Machine-learning estimates, not calculations

A complex of a Ca-for-In substitution and the vanadium interstitial in bixbyite In2O3 was studied in surrogate HSE06 (remark: shallow levels aren't counted), where its (+2/+1) defect level above the top of the valence band equals 2.42 eV.